Estimates from a network trained on simulations for real and hypothetical materials

ML-r2SCAN+rVV10 with HSE06 band edges predicts that the BAs(110)/SnO2(100) heterojunction has a VBO (film − the substrate) of 3.09 eV.

ML-r2SCAN+rVV10 with HSE06 band edges gives the SrS2(112)/SbI3(01-12) heterojunction a VBO (film − the substrate) of 1.08 eV.

ML-r2SCAN meta-GGA gives ordered Sc0.25Al0.75N (P3m1, #156) (remark: without LO-TO splitting) a top zone-centre optical mode of 774 1/cm.

ML-r2SCAN+rVV10 predicts that Al0.43Y0.36Ti0.21O0.67N0.62 glass (remark: a learned potential made the glass) has a tensile modulus of 138 GPa.